All values below are estimates from a machine-learned model of what the named method would give, not calculations or measurements. Some random noise has been added.

Entry for the complex formed when the S_i defect joins a vacant site bordered by one C in substitutional positions in diamond-cubic Ge (Fd-3m, cubic): surrogate HSE trapping energy (energy released when the neutral cluster binds one more neutral interstitial) = about 3.6 eV.
According to surrogate HSE, the binding energy (isolated defects minus complex) for neutral defects for a pair made of Nb on a lattice site and Li on a lattice site (Nb_Si–Li_Si) in diamond cubic Si equals 3.20 eV.
The predicted pairing energy (energy cost of separating the pair) for neutral pair from neutral constituents for interstitial C next to interstitial Ru in diamond-cubic Ge (Fd-3m), using surrogate HSE, is about 1.9 eV.
The value we adopt for the surrogate HSE interstitial detachment energy (cost of moving the added interstitial far from the cluster, all species neutral) of the Ru interstitial bound to a dopant-vacancy complex of composition Al3V in diamond-cubic Ge (Fd-3m) is about 3.0 eV.
Entry for Li on Si's site next to interstitial Ni in zinc-blende SiGe (F-43m, an ordered alloy): surrogate HSE binding energy of the complex (neutral pair from neutral constituents, positive means attraction) = 1.8 eV.
We report the surrogate HSE binding energy of the added interstitial for one H atom in an interstitial position trapped by the vacancy-dopant cluster BV in diamond cubic Si (Fd-3m) (remark: all defects neutral) as 2.9 eV.
The surrogate HSE value of the E_b (energy released on pairing) for neutral defects for a pair made of sulfur at the germanium position and nitrogen at an interstitial site (S_Ge–N_i) in zinc-blende Si0.5Ge0.5 (ordered alloy) is about 2.0 eV.
For a system consisting of the Ni_i–P_Ge complex in diamond-cubic germanium (Fd-3m, no. 227), the surrogate HSE binding energy Eb (energy cost of separating the pair) for neutral pair from neutral constituents is 1.0 eV.
Entry for an interstitial Na atom attached to the vacancy-dopant cluster Ga3V in Si-I: surrogate HSE interstitial binding energy (relative to the existing neutral cluster and a distant neutral interstitial, positive if bound) = 2.4 eV.
For a defect pair of Au substituting for Si and Ga substituting for Ge (Au_Si–Ga_Ge) in zinc-blende Si₀.₅Ge₀.₅ (an ordered alloy), the binding energy Eb (neutral pair from neutral constituents, positive means attraction) expected from surrogate HSE is 0.4 eV.
Within the surrogate HSE approximation, the binding energy of the added interstitial for the defect in α-germanium made by adding a single Hf interstitial to a vacancy decorated with four Be on adjacent substitutional sites (remark: all defects neutral) takes the value about 1.14 eV.
Our surrogate HSE estimate of the binding energy Eb (energy cost of separating the pair) for neutral pair from neutral constituents for the H–Li complex (H_Ge–Liᵢ) in zinc-blende Si₀.₅Ge₀.₅ (F4̄3m, alloy with ordered site occupancy) is 1.8 eV.
With surrogate HSE, the E_bind (positive means attraction) for neutral pair from neutral constituents for yttrium on a lattice site paired with a manganese interstitial defect in α-germanium is 2.1 eV.
The table lists the surrogate HSE binding energy Eb (isolated defects minus complex) for neutral pair from neutral constituents for the Zn–H complex (Zn_Si–Hᵢ) in zinc-blende Si₀.₅Ge₀.₅ (chemically ordered alloy) as 1.72 eV.
For a vanadium dopant on a Si site adjacent to a Ca dopant on a Ge site in zinc-blende SiGe (F-43m, ordered arrangement of the alloy atoms), surrogate HSE gives the E_b (energy released on pairing) for neutral defects as 3.1 eV.
As for a vacancy whose nearest neighbours include one P and three Be in diamond-cubic Ge (Fd-3m), the total association energy (energy released when the vacancy and all dopants come together, all species neutral) with surrogate HSE comes out at 3.3 eV.
